Source of all values: a machine-learned model estimating the named method's output, not calculations or measurements. Some random noise has been added.

For the complex binding energy (sum of the two neutral formation energies minus that of the neutral pair) of SiGe containing interstitial O and Ga occupying one Ge site as nearest neighbours, ML-estimated HSE06 yields about 0.63 eV.
For the total binding energy (energy released on assembling the neutral cluster from isolated neutral defects) of the dopant-decorated vacancy AsZn2V in Si, ML-estimated HSE06 yields about 5.1 eV.
This section concerns Si with Cd substituting for Si sitting right next to the W interstitial, whose binding energy (cost of moving the two defects far apart, all species neutral) in ML-estimated HSE06 is 2.01 eV.
The ML-estimated HSE06 number for the defect binding energy (pair and separate parts all uncharged, positive means bound) of the nearest-neighbour pair of one Li atom in an interstitial position and Hf at an interstitial site in Ge is 0.9 eV.
For the dopant-decorated vacancy Ga2Te2V in germanium (remark: all defects neutral), we find the ML-estimated HSE06 total cluster binding energy to be 6.1 eV.
Property: pair binding strength (energy by which the neutral pair lies below its separate neutral constituents); system: one Nb atom in an interstitial position directly beside substitutional Hf in silicon; ML-estimated HSE06 value: 1.3 eV.
Our ML-estimated HSE06 estimate of the capture energy (drop in energy on adding one neutral interstitial to the neutral cluster) for one Co atom in an interstitial position trapped by a vacancy whose nearest neighbours include one P in Ge is 3.86 eV.
Density functional theory with ML-estimated HSE06 puts the neutral-state binding energy for the Se-on-Ge substitution and Mg occupying one Ge site side by side in germanium at about 2.54 eV.
ML-estimated HSE06 predicts the vacancy-dopant cluster binding energy (amount by which the neutral cluster lies below all its isolated neutral parts) for a vacancy decorated with one In and three Sb on adjacent substitutional sites in Ge to be about 5.60 eV.
For a system consisting of a single Br atom replacing Si and substitutional Co on neighbouring sites in Si, the ML-estimated HSE06 binding energy (drop in energy from two distant neutral defects to one neutral pair) is 1.89 eV.
Question: For the complex formed when N at an interstitial site joins the vacancy-centred S2V cluster in germanium, what is the incremental binding energy (separate cluster and interstitial minus the combined complex, all neutral) in ML-estimated HSE06? Answer: about 2.2 eV.
Evaluating the binding energy (cost of moving the two defects far apart, all species neutral) for the nearest-neighbour configuration of a single Nb atom replacing Ge and a single Na interstitial in SiGe (F-43m) with ML-estimated HSE06 gives about 0.6 eV.
The ML-estimated HSE06 result for the association energy (energy released on pairing, with all species neutral) of germanium containing the Br_Ge substitutional defect and an interstitial Co atom as nearest neighbours is about 1.6 eV.
The ML-estimated HSE06 result for the neutral binding energy (referenced to the two isolated neutral defects, positive if pairing is favoured) of one Br atom in place of a host Si atom and the Be_Si substitutional defect on neighbouring sites in SiGe, ordered as zinc blende (the real alloy is random) is 1.89 eV.
The pair binding energy that ML-estimated HSE06 assigns to the Zn interstitial and the Ni_Si substitutional defect in adjacent positions in the SiGe lattice (remark: all defects neutral) is 2.0 eV.
The ML-estimated HSE06 data give the interstitial-to-cluster binding energy for the complex formed when the Li_i defect joins the SbV complex in germanium (remark: all defects neutral) as about 1.55 eV.
The predicted neutral-pair binding energy (positive when the pair is more stable than its separate neutral parts) for Mg on a host lattice site in the first coordination shell of the Pd_i defect in germanium, using ML-estimated HSE06, is about 1.9 eV.
With ML-estimated HSE06, the pair binding strength (energy by which the neutral pair lies below its separate neutral constituents) for Sn on the Si sublattice and Br substituting for Si side by side in silicon is about 0.5 eV.
